Values estimated by a neural network for known or invented materials

According to ML-r2SCAN+rVV10, CuZn(110) on CdF2(110) (fluorite structure) (remark: this method failed a lab check) has a work of separation W$_{sep}$ of 1.06 J/m^2.
At the ML-r2SCAN+rVV10 level, the B-ended rhenium diboride (0001)–palladium(111) interface (remark: this method failed a lab check) shows a work of separation W$_{sep}$ of 3.32 J/m^2.
According to ML-r2SCAN+rVV10, the nickel disilicide (110)–silver(111) interface (remark: this method failed a lab check) has a work of separation W$_{sep}$ of 2.06 J/m^2.
At the ML-r2SCAN+rVV10 level, the niobium monoxide (110)–rhodium(111) interface (remark: this method failed a lab check) shows a work of separation W$_{sep}$ of 3.95 J/m^2.
At the ML-r2SCAN+rVV10 level, the MoN-ended molybdenum mononitride (11$\bar{2}$0)–titanium aluminide (101) interface (remark: this method failed a lab check) shows a work of separation W$_{sep}$ of 4.06 J/m^2.
According to ML-r2SCAN+rVV10, the lithium gallate (100)–tin(100) interface (remark: this method failed a lab check) has a work of separation W$_{sep}$ of 1.17 J/m^2.
According to ML-r2SCAN+rVV10, the C-ended Ti$_{3}$AlC(001)–gold(111) interface (remark: this method failed a lab check) has a work of separation W$_{sep}$ of 2.86 J/m^2.
According to ML-r2SCAN+rVV10, Sn(100) on B-ended Mo2B(001) (CuAl2 structure) (remark: this method failed a lab check) has a work of separation W$_{sep}$ of 1.94 J/m^2.
According to ML-r2SCAN+rVV10, the PdCoO$_{2}$(01$\bar{1}$1)–nickel monoaluminide (110) interface (remark: this method failed a lab check) has a work of separation W$_{sep}$ of 2.60 J/m^2.
At the ML-r2SCAN+rVV10 level, the cadmium fluoride (111)–zinc(0001) interface (remark: this method failed a lab check) shows a work of separation W$_{sep}$ of 0.52 J/m^2.
At the ML-r2SCAN+rVV10 level, Pb(001) on CaTiO3(100) (orthorhombic perovskite structure) (remark: this method failed a lab check) shows a work of separation W$_{sep}$ of 0.45 J/m^2.
According to ML-r2SCAN+rVV10, the PtCoO$_{2}$(11$\bar{2}$0)–tungsten(110) interface (remark: this method failed a lab check) has a work of separation W$_{sep}$ of 3.93 J/m^2.
At the ML-r2SCAN+rVV10 level, the N-ended ε-TaN-type tantalum nitride (11$\bar{2}$1)–calcium(001) interface (remark: this method failed a lab check) shows a work of separation W$_{sep}$ of 2.19 J/m^2.
At the ML-r2SCAN+rVV10 level, the zirconium carbide (110)–beryllium(0001) interface (remark: this method failed a lab check) shows a work of separation W$_{sep}$ of 3.76 J/m^2.
According to ML-r2SCAN+rVV10, the Zr-ended calcium zirconate (010)–tin(100) interface (remark: this method failed a lab check) has a work of separation W$_{sep}$ of 0.69 J/m^2.
According to ML-r2SCAN+rVV10, the Zr-ended calcium zirconate (010)–gold(111) interface (remark: this method failed a lab check) has a work of separation W$_{sep}$ of 0.96 J/m^2.
At the ML-r2SCAN+rVV10 level, Tl(0001) on Ga-ended Ti2GaC(0001) (211 MAX structure) (remark: this method failed a lab check) shows a work of separation W$_{sep}$ of 1.28 J/m^2.
According to ML-r2SCAN+rVV10, the rhenium diboride (10$\bar{1}$0)–palladium(001) interface (remark: this method failed a lab check) has a work of separation W$_{sep}$ of 4.79 J/m^2.
At the ML-r2SCAN+rVV10 level, Sb(0001) on ZnAl2O4(001) (spinel structure) (remark: this method failed a lab check) shows a work of separation W$_{sep}$ of 0.36 J/m^2.
According to ML-r2SCAN+rVV10, the magnesium fluoride (110)–osmium(0001) interface (remark: this method failed a lab check) has a work of separation W$_{sep}$ of 0.64 J/m^2.
At the ML-r2SCAN+rVV10 level, the niobium carbide (001)–Cu$_{3}$Au(111) interface (remark: this method failed a lab check) shows a work of separation W$_{sep}$ of 2.16 J/m^2.
According to ML-r2SCAN+rVV10, the TaN-ended ditantalum nitride (10$\bar{1}$1)–osmium(0001) interface (remark: this method failed a lab check) has a work of separation W$_{sep}$ of 3.72 J/m^2.
At the ML-r2SCAN+rVV10 level, the osmium diboride (210)–silver(001) interface (remark: this method failed a lab check) shows a work of separation W$_{sep}$ of 2.28 J/m^2.
At the ML-r2SCAN+rVV10 level, the lithium aluminate (100)–CuPd(110) interface (remark: this method failed a lab check) shows a work of separation W$_{sep}$ of 0.68 J/m^2.